Calculated results with some random noise added

Q: What does approximate r2SCAN give for Na(i) in charge state +1 in Y3Al5O12 (Ia-3d) (garnet)?
A: The kinetic barrier to long-range diffusion (along [1 -1 1]) is 0.6 eV.

Q: What does approximate r2SCAN give for the Cu interstitial with charge +1 in La2O3 (P-3m1) (hexagonal)?
A: The activation energy for migration (within the (0 0 1) plane) is 0.33 eV.